Task: estimate the ML-r²SCAN+rVV10 result for ordered Cd0.25Zn0.75S (space group No. 31).
Answer: estimated band gap 2.38 eV